Machine-learning estimates (not calculations)

At the ML-r2SCAN+rVV10 with HSE06 band edges level, cubic SrO(100) on cubic HoN(100) (remark: 4f levels left out) shows a VBO (SrO − HoN) of -2.24 eV. According to ML-r2SCAN+rVV10 with HSE06 band edges, Ti2CCl2/1L-BiOI (remark: this method failed a lab check) has a Schottky barrier height for electrons of -0.04 eV. According to ML-r2SCAN+rVV10, a tetragonal ZrO2(001)/hexagonal CaAgP(0001) stack (remark: this method failed a lab check) has an interface separation energy of 0.87 J m⁻². At the ML-r2SCAN meta-GGA level, GeSiAs2 (P4/ncc, no. 130) shows a static dielectric constant κ of 9.3. At the ML-r2SCAN meta-GGA level, NaCuB4Pt5 (P-3m1, no. 164) shows a B0 of 147 GPa. At the ML-r2SCAN meta-GGA level, Ti3Mo2Zn (P4/mmm) shows an enthalpy of formation of -0.13 eV atom⁻¹. At the ML-r2SCAN meta-GGA level, amorphous Si61Ni32Y7 oxynitride with 19% N (remark: a learned potential made the glass) shows a low-frequency dielectric constant of 7.6. According to ML-r2SCAN meta-GGA, Fe5Pd3 (I4/mmm, no. 139) has a plasma frequency of 6.01 eV. According to ML-r2SCAN meta-GGA, a (10-10)-oriented Sn2S3 surface (P-3m1, no. 164) has a work function φ of 4.85 eV. At the ML-HSE06+D3 level, Ba2UP2WO13 (P-1, no. 2) shows a predicted VBM–CBM gap of 4.12 eV. At the ML-r2SCAN+rVV10 level, monolayer MoSSe (Se side down) on Ta2Se shows a work of separation without relaxation of 0.34 J m⁻². At the ML-r2SCAN meta-GGA level, Fe5Si3 on Si(111), with segregated Ir shows an interfacial energy per unit area (γ_int) of 0.85 J m⁻².